Estimates, from a fitted model

# ML-estimated enthalpy of formation ΔH_f [eV/at.]; ML-estimated thermal conductivity [W/(m K)]
barium hafnium bismuth oxide Ba3HfBi6O14 is -2.07, 0.81
S6Cl4O2 is -0.41, 1.59
Sn4Co3 is -0.10, 7.9
vanadium pentachloride is -1.08, 1.28
germanium carbide is 0.12, 536
Ho-Ca-Mg-Al compound Ho0.0466Ca0.8845Mg2.061Al0.008 is -0.12, 40.0
ZnH10MoO9 is -1.25, 1.25
Co2SeAl is -0.45, 12.5
cadmium nitride CdN2 is 0.29, 6.4
cubic mercury cadmium telluride Hg0.96Cd0.04Te [F-43m] is -0.17, 1.30
ReCsSO7 is -1.70, 1.55
Cu2PrCaHO5 is -2.11, 2.62
Nd0.98Y0.02CoO2.985 [Pnma] is -2.59, 4.33
Cd0.3Mg0.7I2O6 is -0.87, 1.13
Ge5Eu [P6/mmm] is -0.30, 7.5
La5P3 is -1.34, 7.4
cubic copper nickel oxide Cu1.26Ni0.74O [Pn-3m] is -0.67, 10.3
Ni(YH4)2 is -0.47, 11.0
RbClO2F2 is -1.09, 0.70
SmLi3O3 is -2.74, 2.96
AlSBr is -1.39, 2.54
MgSe3O7 is -1.33, 2.29
strontium yttrium magnesium fluoride SrYMgF7 is -4.18, 2.14
Pd-W compound Pd2W is -0.06, 45.2
CdSn3 is -0.02, 31.6
Bi3PO7 is -1.72, 1.23
thulium titanium sulfide Tm2Ti2S7 is -1.83, 0.96
iron germanide Fe3Ge5 is -0.09, 2.76
sodium germanide Na17Ge4 is -0.17, 1.06
rubidium nitride RbN13 is 0.38, 1.53
rhombohedral Rb6TeBr4 [R-3c] is -1.76, 0.87
Ho-Al-Ni compound HoAl6Ni9 is -0.57, 23.8